Learned estimates of DFT results for real and hypothetical materials (not calculations).

crystal  symmetry  theory  estimated min. direct gap (incl. SOC) [eV]
FrPH  #1  ML-r²SCAN+rVV10  1.96
CsPbYCl6  #8  ML-HSE  4.67
Ca2Sb3H12Pd2F11  #11  ML-r²SCAN+rVV10  1.50
HfTa(PSe4)3  #161  ML-HSE  1.58
Cd3Y2O5Cl2  #2  ML-r²SCAN  2.83
Y2AuS4  #14  ML-HSE  2.54
Ca6SbAs2I3  #12  ML-r²SCAN+rVV10  1.71
InTaO3Se  #4  ML-HSE  2.82